Machine-learning estimates for real and hypothetical materials (not first-principles results).

[ML-DFT (r2SCAN)] PdMnCo4 (F-43m): absorption of a small sphere in water (700 to 1350 nm) = 4.73 μm²/μm³
[ML-DFT (r2SCAN)] La5PtZn2 (Pbam): resistivity times mean free path = 26.4 ×10⁻¹⁶ Ω m²
[ML-DFT (r2SCAN)] Sc2W3O12 (C2/c): estimated gap slope with log volume = -1.48 eV
[ML-DFT (r2SCAN)] Zr2Ir5ZnB2 (Cm): volume = 13.8 Å³/atom
[ML-r2SCAN+U and HSE06] Co3Cr4(AsO4)6 (P-1): birefringence = 0.047
[ML-DFT (r2SCAN)] Sr2Pt4ZnAl3 (P-4m2): width of hyperbolic range = 0.000 eV
[ML-DFT (r2SCAN)] Ti3MgO (Cmcm): least unscreened plasma energy over polarisations = 1.84 eV
[ML-DFT (r2SCAN)] Ta3Ti6Nb3Co2Ni4 (R-3): interband ε2 (3 eV) = 19.4